Machine-learning estimates.

When Zr2Pt5Sb (Pbam) is calculated with ML-r²SCAN, the states at the Fermi level is 0.439 per eV per atom.
We ran ML-r2SCAN+rVV10 with HSE06 band edges on a Ca3SnO(100) (Pm-3m)/germanium telluride (100) (Fm-3m) stack and found that its conduction offset (film less substrate) is 0.71 eV.